Formula, Symmetry, Case, Method, Remark, Result
diamond(001) with an AuGa2 overlayer, -, -, ML-r²SCAN with HSE06 band edges, this method failed a lab check, electron barrier height 4.64 eV
RuBa2AgO, "P4/mmm, #123", -, ML-r²SCAN+rVV10, -, bulk modulus B 67 GPa
Ru5Ga6Hf3Tb2Li3, "I4mm, #107", -, ML-r2SCAN, -, electrical resistivity at 300 K 37.7 micro-ohm cm
BiPd2Ca, "Fm-3m, #225", -, ML-r2SCAN, -, rigidity modulus 20.3 GPa
KI(100) (Fm-3m) on a SnO2(110) (P4_2/mnm) substrate, -, -, ML-r²SCAN+rVV10 with HSE06 band edges, -, valence band offset E_v(film) − E_v(substrate) 1.39 eV
PtTiHfO6, "Pmm2, #25", missing O atom, ML-HSE06, further charges may be stable, (0/+1) CTL above the VBM 1.37 eV
ML WS2 contacted by Fe(100), -, -, ML-r²SCAN+rVV10 with HSE06 band edges, this method failed a lab check, electron barrier height 0.49 eV
Al7Zr8Y7O36, "Pca2_1, #29", -, ML-HSE06, -, electronic part of the relative permittivity (ε_el) 4.28
CaF2 (110), "P4_2/mnm, #136", from the bulk band edges, ML-HSE06, -, ionization energy 10.34 eV
Ca3Sr2Si2N6, "C2/c, #15", -, ML-r2SCAN, without LO-TO splitting, highest optical phonon frequency at Γ 891 cm⁻¹
non-crystalline Si0.51La0.29Zr0.2O1.03N0.55, -, -, ML-r²SCAN+rVV10, a learned potential made the glass, density (d) 4.59 g cm⁻³
Pt2Te, P63/mmc, (10-10) surface, ML-r²SCAN+rVV10, -, E_vac − E_F 4.82 eV
SmAlGa7Cu9Pt42, P4mm, (110) surface, ML-r2SCAN, -, γ_surf 1.73 J/m2
Nb20Ga4Ge7Pd, P63/mmc, -, ML-r2SCAN, -, rigidity modulus 97 GPa
Mg5Zr3Ag2Au12, C2/m, -, ML-r2SCAN, -, electrical resistivity at 300 K 27.4 micro-ohm cm
non-crystalline Ge47Se53 (at.%), -, -, ML-r²SCAN+D3, a learned potential made the glass, formation energy per atom -0.15 eV atom⁻¹
amorphous Y39Al38Si23 oxide, -, -, ML-HSE06, a learned potential made the glass, estimated band gap including tail states 5.48 eV
CaGa2As2O7, P-1, -, ML-r2SCAN, -, electron band mass 1.49 m_e
HfB2 on AlAs(110), -, -, ML-r2SCAN, -, γ_int 2.01 J/m2
Ca(H2PO4)(PO4)·2H2O, P21, -, ML-r²SCAN and r²SCAN+rVV10, -, electronic part of the relative permittivity (ε_el) 2.39
Gd3HfGa5SiPtO18, "Cm, #8", -, ML-r2SCAN, -, rigidity modulus 68 GPa
InAlP2(001) with a HfOs overlayer, -, -, ML-r²SCAN with HSE06 band edges, this method failed a lab check, electron barrier height 1.01 eV
non-crystalline (HfO2)0.509(La2O3)0.183(SiO2)0.308, -, -, ML-r2SCAN, a learned potential made the glass, static dielectric constant ε_0 16.2
GaAs/In0.0625Ga0.9375As0.8125P0.1875 on In0.75Al0.25As(001), -, -, ML-HSE06 + spin-orbit coupling, this method failed a lab check, valence band offset E_v(first layer) − E_v(second layer) 0.04 eV
Na7O3F, "P-3m1, #164", -, ML-r2SCAN, -, bulk modulus B 45.3 GPa
FrTlBr4, I41/a, -, "ML-HSE06 with spin-orbit coupling where it matters, over all directions", -, electron band mass 0.59 m_e
β-(AlxGa1−x)2O3 (x = 0.25)/β-AlInxGa1−xO3 (x = 0.5) heterostructure on a (010) β-Ga2O3 substrate, -, -, an ML model of a dielectric-dependent hybrid + spin-orbit coupling, this method failed a lab check, conduction band offset E_c(second layer) − E_c(first layer) -0.44 eV
Ba2Pd3AgIn4, P-4m2, (001) surface, ML-r2SCAN, -, E_vac − E_F 2.44 eV
non-crystalline Al0.42W0.29Y0.21B0.08O0.87N0.71, -, -, ML-r²SCAN+rVV10, a learned potential made the glass, Young modulus 124 GPa
SrxPb1−xTiO3 (x = 0.5)/LaAlxLu1−xO3 (x = 0.75) heterostructure on a (001) KTa0.25Sb0.75O3 substrate, -, -, an ML model of a dielectric-dependent hybrid + spin-orbit coupling, this method failed a lab check, valence band offset E_v(first layer) − E_v(second layer) 0.78 eV
amorphous As28Te58Se14, -, -, ML-r²SCAN+rVV10, a learned potential made the glass, Young modulus 18.3 GPa
amorphous Al66As34 oxide, -, -, an ML model of a learned potential, -, mass per unit volume 3.29 g cm⁻³